crystal	functional	result
Si$_{0.25}$Ge$_{0.75}$/Si$_{0.8125}$Ge$_{0.1875}$ interface grown on Si$_{0.5}$Ge$_{0.5}$(001)	ML-HSE06 + SOC	estimated band gap of Si$_{0.8125}$Ge$_{0.1875}$ 0.85 eV
Al0.5Ga0.5P/In0.3125Ga0.6875P on Si(001)	ML-HSE06 + SOC	estimated band gap of In$_{0.3125}$Ga$_{0.6875}$P 1.79 eV
GaAs/In$_{0.75}$Al$_{0.125}$Ga$_{0.125}$As interface grown on InP(001)	ML-HSE06 + SOC	estimated band gap of In$_{0.75}$Al$_{0.125}$Ga$_{0.125}$As 0.65 eV
CdS0.4375Se0.5625/In0.0625Al0.9375As0.5Sb0.5 on GaAs(110)	ML-HSE06 + SOC	estimated band gap of In$_{0.0625}$Al$_{0.9375}$As$_{0.5}$Sb$_{0.5}$ 0.98 eV
Si$_{0.78125}$Ge$_{0.21875}$/Si$_{0.96875}$Ge$_{0.03125}$ interface grown on Si$_{0.25}$Ge$_{0.75}$(001)	ML-HSE06 + SOC	estimated band gap of Si$_{0.96875}$Ge$_{0.03125}$ 0.609 eV
In$_{0.75}$Al$_{0.25}$As$_{0.5}$P$_{0.5}$/InAs$_{0.5}$P$_{0.5}$ interface grown on InP(001)	ML-HSE06 + SOC	estimated band gap of InAs$_{0.5}$P$_{0.5}$ 0.83 eV
AlSb/In$_{0.8125}$Ga$_{0.1875}$P$_{0.5}$Sb$_{0.5}$ interface grown on InP(001)	ML-HSE06 + SOC	estimated band gap of In$_{0.8125}$Ga$_{0.1875}$P$_{0.5}$Sb$_{0.5}$ 0.611 eV
InAs$_{0.9375}$Sb$_{0.0625}$/In$_{0.25}$Ga$_{0.75}$Sb interface grown on InAs$_{0.9375}$P$_{0.0625}$(110)	ML-HSE06 + SOC	estimated band gap of In$_{0.25}$Ga$_{0.75}$Sb 0.420 eV
In$_{0.8125}$Ga$_{0.1875}$As/In$_{0.4375}$Al$_{0.5625}$As$_{0.4375}$P$_{0.5625}$ interface grown on GaAs$_{0.5625}$Sb$_{0.4375}$(110)	ML-HSE06 + SOC	estimated band gap of In$_{0.4375}$Al$_{0.5625}$As$_{0.4375}$P$_{0.5625}$ 1.85 eV
In$_{0.5625}$Al$_{0.3125}$Ga$_{0.125}$As/Al$_{0.625}$Ga$_{0.375}$As$_{0.4375}$P$_{0.5625}$ interface grown on GaAs$_{0.0625}$Sb$_{0.9375}$(001)	ML-HSE06 + SOC	estimated band gap of Al$_{0.625}$Ga$_{0.375}$As$_{0.4375}$P$_{0.5625}$ 0.75 eV
Ge/InP interface grown on Ge(110)	ML-HSE06 + SOC	estimated band gap of InP 1.39 eV
AlAs$_{0.875}$P$_{0.125}$/Hg$_{0.6875}$Mg$_{0.3125}$S interface grown on ZnSe(001)	ML-HSE06 + SOC	estimated band gap of Hg$_{0.6875}$Mg$_{0.3125}$S 1.28 eV
In$_{0.5}$Ga$_{0.5}$As$_{0.5625}$P$_{0.4375}$/ZnS$_{0.0625}$Se$_{0.9375}$ interface grown on GaP(110)	ML-HSE06 + SOC	estimated band gap of ZnS$_{0.0625}$Se$_{0.9375}$ 2.21 eV
GaAs$_{0.0625}$Sb$_{0.9375}$/In$_{0.875}$Al$_{0.125}$As interface grown on In$_{0.375}$Al$_{0.625}$As(001)	ML-HSE06 + SOC	estimated band gap of In$_{0.875}$Al$_{0.125}$As 0.631 eV
ZnSe$_{0.9375}$Te$_{0.0625}$/In$_{0.5}$Ga$_{0.5}$As$_{0.375}$P$_{0.625}$ interface grown on Si$_{0.5625}$Ge$_{0.4375}$(001)	ML-HSE06 + SOC	estimated band gap of In$_{0.5}$Ga$_{0.5}$As$_{0.375}$P$_{0.625}$ 1.40 eV
InAs/In$_{0.8125}$Al$_{0.1875}$As$_{0.75}$Sb$_{0.25}$ interface grown on InP$_{0.75}$Sb$_{0.25}$(110)	ML-HSE06 + SOC	estimated band gap of In$_{0.8125}$Al$_{0.1875}$As$_{0.75}$Sb$_{0.25}$ 0.460 eV
In$_{0.75}$Ga$_{0.25}$As/GaAs$_{0.875}$P$_{0.125}$ interface grown on InP(001)	ML-HSE06 + SOC	estimated band gap of GaAs$_{0.875}$P$_{0.125}$ 0.69 eV
In$_{0.75}$Ga$_{0.25}$As$_{0.4375}$P$_{0.1875}$Sb$_{0.375}$/In$_{0.25}$Al$_{0.75}$As$_{0.625}$Sb$_{0.375}$ interface grown on InP(001)	ML-HSE06 + SOC	estimated band gap of In$_{0.25}$Al$_{0.75}$As$_{0.625}$Sb$_{0.375}$ 1.53 eV
In0.5Ga0.5P/Al0.75Ga0.25P0.875Sb0.125 on Al0.5625Ga0.4375As(001)	ML-HSE06 + SOC	estimated band gap of Al$_{0.75}$Ga$_{0.25}$P$_{0.875}$Sb$_{0.125}$ 1.60 eV
GaP0.6875Sb0.3125/Al0.5625Ga0.4375As0.375Sb0.625 on In0.75Al0.25As(001)	ML-HSE06 + SOC	estimated band gap of Al$_{0.5625}$Ga$_{0.4375}$As$_{0.375}$Sb$_{0.625}$ 1.34 eV
In$_{0.6875}$Al$_{0.25}$Ga$_{0.0625}$P/In$_{0.75}$Al$_{0.25}$As interface grown on InP(001)	ML-HSE06 + SOC	estimated band gap of In$_{0.75}$Al$_{0.25}$As 0.87 eV
In$_{0.375}$Ga$_{0.625}$As$_{0.3125}$P$_{0.6875}$/In$_{0.4375}$Al$_{0.4375}$Ga$_{0.125}$As$_{0.8125}$Sb$_{0.1875}$ interface grown on AlAs$_{0.1875}$P$_{0.8125}$(001)	ML-HSE06 + SOC	estimated band gap of In$_{0.4375}$Al$_{0.4375}$Ga$_{0.125}$As$_{0.8125}$Sb$_{0.1875}$ 0.91 eV
ZnS0.3125Te0.6875/In0.1875Al0.8125P on GaAs(001)	ML-HSE06 + SOC	estimated band gap of In$_{0.1875}$Al$_{0.8125}$P 2.07 eV
Al$_{0.0625}$Ga$_{0.9375}$As$_{0.5625}$Sb$_{0.4375}$/In$_{0.0625}$Al$_{0.9375}$As interface grown on GaAs(001)	ML-HSE06 + SOC	estimated band gap of In$_{0.0625}$Al$_{0.9375}$As 1.92 eV
Al$_{0.25}$Ga$_{0.75}$N/In$_{0.3125}$Al$_{0.625}$Ga$_{0.0625}$N interface grown on AlN(0001)	ML-HSE06 + SOC	estimated band gap of In$_{0.3125}$Al$_{0.625}$Ga$_{0.0625}$N 2.74 eV
Cd$_{0.4375}$Mg$_{0.5625}$S$_{0.9375}$Se$_{0.0625}$/In$_{0.1875}$Al$_{0.8125}$As$_{0.25}$Sb$_{0.75}$ interface grown on InP(110)	ML-HSE06 + SOC	estimated band gap of In$_{0.1875}$Al$_{0.8125}$As$_{0.25}$Sb$_{0.75}$ 1.06 eV
GaAs$_{0.0625}$Sb$_{0.9375}$/AlSb interface grown on InP(001)	ML-HSE06 + SOC	estimated band gap of AlSb 1.07 eV
AlAs$_{0.4375}$P$_{0.5625}$/Ge$_{0.9375}$Sn$_{0.0625}$ interface grown on GaAs(110)	ML-HSE06 + SOC	estimated band gap of Ge$_{0.9375}$Sn$_{0.0625}$ 0.474 eV
MgS$_{0.1875}$Se$_{0.8125}$/AlAs$_{0.125}$Sb$_{0.875}$ interface grown on InAs(001)	ML-HSE06 + SOC	estimated band gap of AlAs$_{0.125}$Sb$_{0.875}$ 1.50 eV
AlSb/GaAs on GaP(001)	ML-HSE06 + SOC	estimated band gap of GaAs 1.40 eV
AlP/In0.125Al0.6875Ga0.1875As0.5625Sb0.4375 on In0.8125Al0.1875As(001)	ML-HSE06 + SOC	estimated band gap of In$_{0.125}$Al$_{0.6875}$Ga$_{0.1875}$As$_{0.5625}$Sb$_{0.4375}$ 1.42 eV
In$_{0.625}$Ga$_{0.375}$Sb/In$_{0.9375}$Al$_{0.0625}$As$_{0.9375}$P$_{0.0625}$ interface grown on InP(001)	ML-HSE06 + SOC	estimated band gap of In$_{0.9375}$Al$_{0.0625}$As$_{0.9375}$P$_{0.0625}$ 0.544 eV